Estimated by a model fitted to DFT

Within ML-hybrid DFT (HSE06), Ag on Hf's site next to interstitial K in monoclinic HfO2 (P21/c) is found to have a binding energy (positive if bound) for (Ag(Hf)–K(i))⁻ formed from Ag(Hf)²⁻ + K(i)⁺ of 1.27 eV.